Surrogate-model predictions

We ran estimated HSE on the oxygen–nickel complex (O_C–Ni_C) in 4H-carborundum (P6_3mc) and found that its binding energy (> 0 is attractive) for Fermi level in the middle of the gap is 1.19 eV. We ran ML-predicted HSE on the lutetium–copper complex (Lu_Si–Cu_Si) in alpha-quartz silicon(IV) oxide and found that its binding energy (> 0 is attractive) for Cu_Si[0] + Lu_Si[+1] -> (Cu_Si-Lu_Si)[+1] is 1.91 eV. We ran estimated HSE on the nitrogen–boron complex (N_O–B_Hf) in hafnium(IV) oxide (Pca2_1) and found that its binding energy (> 0 is attractive) for B_Hf[−1] + N_O[+3] -> (B_Hf-N_O)[+2] is 3.18 eV.